Output of a DFT surrogate for materials that may not exist (not simulated directly):

Task: estimate the ML-DFT (r2SCAN) result for glassy La-Ta-Mg-O (cation ratio La:Ta:Mg = 52:26:22) (remark: a learned potential made the glass).
Answer: static dielectric constant 22

Q: What does ML-DFT (r2SCAN) give for GaYN$_{2}$ (P$\bar{4}$m2) (remark: without LO-TO splitting)?
A: The highest zone-center phonon frequency is 619 cm-1.

Task: estimate the ML model of an optimally tuned hybrid with spin-orbit coupling result for Ca$_{6}$Mg$_{8}$Zn$_{3}$Se$_{17}$ (P6$_{3}$mc).
Answer: estimated band gap 3.4 eV

Task: estimate the ML-hybrid DFT (HSE06) result for Ga$_{3}$RhO$_{6}$ (R3).
Answer: estimated band gap 3.8 eV